Estimates for ideal, clean interfaces

Q: What does estimated r2SCAN+rVV10 give for SiC2N4(110) (Pn-3m) with a PdS(110) (P4_2/m) overlayer?
A: The work of separation is 1.11 J/m².